Machine-learning estimates for possibly hypothetical materials (not calculations):

Calculations on V₂Pd₄Cu₃ (C2/m, monoclinic) with ML-r2SCAN yield a daylight transmittance of a 10 nm film of 14.4 %.

With ML-r2SCAN, we obtain for UIn₄ (Imma, orthorhombic) a longitudinal wave speed cL of 3.34 km s⁻¹.

With ML-r2SCAN, we obtain for BaMg₂Al₃ (P4/mmm, tetragonal) an ε′(633 nm) of -11.5.

With ML-r2SCAN, we obtain for Co₃Pt₄Ga₂ (C2/m, monoclinic) a resistivity × MFP along the best axis of 10.3 ×10⁻¹⁶ Ω m².

Calculations on the Li₁₄Co₂O₉ (101̄0) surface (P3̄, trigonal) with ML-r2SCAN+U yield an average surface stress (fxx + fyy)/2 (positive in tension) of 0.38 N/m.

Calculations on Al3Cu4Ge2 (P-62m) with ML-r2SCAN yield a R_min at the reflectivity dip of 61.6 %.

Calculations on Y₃Ge₆Pd₂Rh (Cmcm, orthorhombic) with ML-r2SCAN yield a cell volume per atom of 19.3 Å³ per atom.

Calculations on FeAgAs (P4, tetragonal) with ML-r2SCAN yield a maximum on-site magnetic moment of 2.80 μB.